Surrogate-model predictions

Formula; Theory; Remark; Work of separation [J/m²]
CuZn (110)/OsO2 (110) stack; surrogate r2SCAN+rVV10; this method has passed no lab check, and failed one on pairs that react; 1.95
Pm-3m LaPd3(111) on I41/amd Mo2N(001); surrogate r2SCAN+rVV10; -; 2.56
Im-3m Na(110) on P2/c ZnWO4(110); surrogate r2SCAN+rVV10; this method failed a lab check: work of separation; 1.69
hexagonal Zn (0001)/hexagonal Ti3Se4 (10-10) stack; surrogate r2SCAN+rVV10; -; 1.09
cubic La (111)/rhombohedral CaCN2 (01-12) stack; surrogate r2SCAN+rVV10; this method failed a lab check: work of separation; 0.85
Im-3m Li(110) on Cmc21 SrBi2Ta2O9(100); surrogate r2SCAN+rVV10; this method failed a lab check: work of separation; 2.54
cubic Sc3InN (100)/cubic ZrRh3 (100) stack; surrogate r2SCAN+rVV10; -; 4.27
orthorhombic Cu3Sn (100)/tetragonal GeO2 (100) stack; surrogate r2SCAN+rVV10; this method failed a lab check: work of separation; 0.41
cubic LaSe (100)/bcc Na (110) stack; surrogate r2SCAN+rVV10; -; 0.42
P6/mmm AlB2(10-11) on R3m Sb2TeSe2(0001); surrogate r2SCAN+rVV10; this method failed a lab check: work of separation; 0.39
tetragonal W2B (211)/α-Ga (111) stack; surrogate r2SCAN+rVV10; -; 3.24
Tl(0001) on YF3(010) (β-YF3 structure); surrogate r2SCAN+rVV10; this method failed a lab check: a work of adhesion's change between two substrates; 0.31
antiperovskite Ti3InN (110)/cubic ScAl3 (110) stack; surrogate r2SCAN+rVV10; -; 4.44
trigonal Rb2PtC2 (10-10)/orthorhombic BiVO4 (010) stack; surrogate r2SCAN+rVV10; -; 0.6
C15 YRh2 (111)/bcc W (100) stack; surrogate r2SCAN+rVV10; -; 4.4
orthorhombic NiSi (001)/AlB2-type ThNi2 (10-10) stack; surrogate r2SCAN+rVV10; -; 4.3
Ni (001)/NbB (111) stack; surrogate r2SCAN+rVV10; this method has passed no lab check, and failed one on pairs that react; 4.59
C15 LuIr2 (110)/rhombohedral MgPdF6 (01-12) stack; surrogate r2SCAN+rVV10; this method failed a lab check: work of separation; 5.49
zinc-blende ZnTe (110)/wolframite InNbO4 (110) stack; surrogate r2SCAN+rVV10; -; 0.55
cubic Sc3InN (110)/cuprite Cu2O (110) stack; surrogate r2SCAN+rVV10; this method failed a lab check: work of separation; 3.93
cubic TiC (100)/cubic FeNi3 (100) stack; surrogate r2SCAN+rVV10; -; 3.81
hexagonal Zr (0001)/tetragonal Sn (101) stack; surrogate r2SCAN+rVV10; -; 3.1
I4/m Nb5Se4(110) on Fm-3m Na2Te(110); surrogate r2SCAN+rVV10; this method failed a lab check: work of separation; 0.67
Zr (0001)/N-terminated Ta2N (11−21) stack; surrogate r2SCAN+rVV10; this method has passed no lab check, and failed one on pairs that react; 4.31